This document contains no calculations or measurements, only machine-learned estimates of what each named method would give. Some random noise has been added.

Our ML-estimated HSE06 estimate of the trap binding energy (last interstitial only, all species neutral, positive if trapped) for a single SeV defect in Ge with an interstitial Ta atom attached is 2.6 eV.
Question: For a Ti–Ni defect pair (Ti_i–Ni_i) in cubic boron arsenide, what is the E_bind (neutral pair from neutral constituents, positive if bound) in ML-estimated HSE06? Answer: about 1.0 eV.
The predicted interface segregation energy (referenced to the dopant inside the semiconductor, negative if the best interface site attracts it) for the Co_i defect at the buried interface of YGe-covered Ge(100) (remark: an idealized interface), using ML-estimated r²SCAN, is about -1.8 eV.
Note on Os on Si(110) with an interstitial Mo atom at the interface (remark: an idealized interface): solute segregation energy (energy with the dopant at its preferred interface site less that with it in the semiconductor) with ML-estimated r²SCAN is -1.8 eV.
Using ML-estimated HSE06, we find that the Eb (neutral defects, energy cost of separating the pair) for a complex of Hf at an interstitial site and a N atom occupying a S lattice site in cubic ZnS is about 3.8 eV.
The ML-estimated r2SCAN+rVV10 prediction for the work of separation (relaxed separated slabs minus the joined interface, per unit area, with the impurity on its preferred side) of the interface between Mo(110) and Ti-terminated TiB2(0001) containing B at a coverage of 3/4 ML (remark: this method has passed no lab check, and failed one on pairs that react) is about 5.6 J m⁻².
Checked the ML-estimated HSE06 binding energy (positive if they attract) (between neutral defects) for a platinum substitutional adjacent to a zirconium interstitial in Si and got 1.8 eV.
For the dopant segregation energy for substitutional Be on the Si site at the interface of Si(100) with an overlayer of HfGe (remark: an idealized interface), the ML-estimated r²SCAN value is about -1.7 eV.
What does ML-estimated HSE06 give for the E_bind (neutral defects, energy released on pairing) of Mg on Ge's site next to interstitial N in diamond-cubic Ge (Fd-3m)? about 1.6 eV.
[ML-estimated HSE06] The pairing energy for neutral defects (> 0 is attractive) for the Hf_{Ge}-Ca_{Ge} associate in zinc-blende Si0.5Ge0.5 (ordered alloy) is 1.17 eV.
Turning to the S interstitial paired with Ru substituting for Ge in zinc-blende Si<sub>0.5</sub>Ge<sub>0.5</sub> (No. 216, an ordered alloy), the ML-estimated HSE06 binding energy for neutral pair from neutral constituents (positive means attraction) amounts to 1.0 eV.
